TaPtCu (P6̄m2, no. 187) was studied in ML-DFT (r2SCAN), where its estimated E_gap equals 0.00 eV.
A missing H atom in CH₁₀GaFN₂O₆As₂ (Cmcm, no. 63) was studied in ML-r²SCAN+rVV10 with HSE06 band edges (remark: further charges may be stable), where its (-1/0) thermodynamic transition level above the valence band edge equals 3.56 eV.
Within ML-DFT (r2SCAN), MgPdTeO₆ (022̄1) (P321, no. 150) is found to have an ionization potential (IP) of 6.90 eV.
Within ML-DFT (r2SCAN), Ba2Zr2TlGaNi2 (P4/mbm) is found to have a shear modulus of 23.8 GPa.
amorphous AlMgSiOx (Al:Mg:Si = 69:26:5) was studied in ML-r²SCAN with HSE06's shift (remark: a learned potential made the glass; this method failed a lab check), where its estimated E_g (Tauc) equals 5.24 eV.
Within ML-r²SCAN+rVV10, the P3̄m1 Ag₂F(101̄0)/C2/m TaSb₂(201̄) interface (remark: this method failed a lab check) is found to have an interface separation energy of 1.46 J/m^2.
a Zn₀.₃₇₅Cd₀.₆₂₅S₀.₆₈₇₅Te₀.₃₁₂₅/In₀.₉₃₇₅Al₀.₀₆₂₅P heterostructure, pseudomorphic on GaAs(110) was studied in ML-HSE06 with spin–orbit coupling (remark: this method failed a lab check), where its conduction band offset (second layer relative to the first layer) equals 0.18 eV.
Na₄Mn₃Rh₂Se₉ (P1, no. 1) was studied in ML-DFT (r2SCAN), where its effective mass of holes equals 3.5 m_0.